Estimates, from a fitted model

For each compound: ML-estimated band gap [eV]; ML-estimated Debye temperature [K]; ML-estimated melting point [K]; ML-estimated volume per atom [Å³]; ML-estimated polycrystalline bulk modulus [GPa]
Ba$_{0.22}$K$_{0.78}$SbO$_3$ | 3.48 456 1600 14.74 107
ZnNbNO$_2$ | 2.42 456 1600 11.22 188
GaAs$_{0.76}$Bi$_{0.24}$ | 0.48 283 1100 24.4 70
rhombohedral Zn$_{0.03}$Ni$_{0.97}$PdO$_3$ (R$\bar{3}$) | 1.46 459 1400 10.14 175
Cd$_{0.4}$Mg$_{1.6}$GaAgS$_4$ | 3.03 278 1300 22.1 62
cubic RuSe$_{0.98}$S$_{0.98}$ (Pa$\bar{3}$) | 1.14 457 1800 15.95 170
Na$_4$MgBe$_2$Se$_6$ | 3.04 243 1100 22.8 32.0
cubic Cd$_{0.98}$Zn$_{0.02}$Te (F$\bar{4}$3m) | 1.52 161 1300 33.1 41.4